# Neural-network predictions for known or invented materials

When the junction between β-Ga1.5In0.5O3 and β-AlGa0.75In0.25O3, pseudomorphic on β-Al0.25Ga1.75O3(001) is calculated with an ML model of a dielectric-dependent hybrid + SOC (remark: this method failed a lab check), the barrier height for holes going from the first layer to the second layer is 0.3 eV.
When the junction between SrTiO3 and K0.5Ag0.5Ta0.75Nb0.25O3, pseudomorphic on SrTiO3(001) is calculated with an ML model of a dielectric-dependent hybrid + SOC (remark: this method failed a lab check), the barrier height for holes going from the first layer to the second layer is -0.1 eV.
When the junction between Pb0.5Ba0.5ZrO3 and BaTiO3, pseudomorphic on KTaO3(001) is calculated with an ML model of a dielectric-dependent hybrid + SOC (remark: this method failed a lab check), the barrier height for holes going from the first layer to the second layer is 0.4 eV.
We ran an ML model of a dielectric-dependent hybrid + SOC on the junction between KTaO3 and CaTi0.25Zr0.75O3, pseudomorphic on KNb0.5Sb0.5O3(001) (remark: this method failed a lab check) and found that its barrier height for holes going from the first layer to the second layer is 0.2 eV.
We ran an ML model of a dielectric-dependent hybrid + SOC on the junction between LaIn0.75Sc0.25O3 and La0.5Y0.5Al0.75Ga0.25O3, pseudomorphic on NdGaO3(001) (remark: this method failed a lab check) and found that its barrier height for holes going from the first layer to the second layer is 0.5 eV.
When the junction between SrTi0.5Hf0.5O3 and CaSnO3, pseudomorphic on Ba0.5Pb0.5TiO3(001) is calculated with an ML model of a dielectric-dependent hybrid + SOC (remark: this method failed a lab check), the barrier height for holes going from the first layer to the second layer is 0.6 eV.
We ran an ML model of a dielectric-dependent hybrid + SOC on the junction between CaTi0.75Hf0.25O3 and SrTiO3, pseudomorphic on SrTiO3(001) (remark: this method failed a lab check) and found that its barrier height for holes going from the first layer to the second layer is -0.4 eV.
We ran an ML model of a dielectric-dependent hybrid + SOC on the junction between AgNbO3 and PbGe0.5Ti0.5O3, pseudomorphic on GdScO3(001) (remark: this method failed a lab check) and found that its barrier height for holes going from the first layer to the second layer is -0.1 eV.